Surrogate-model predictions

At the surrogate HSE06 level, a complex of a F_O substitution and Li at a Ge site in rutile GeO2 (remark: shallow levels aren't counted) shows a E(0/-1) − E_VBM of 1.08 eV.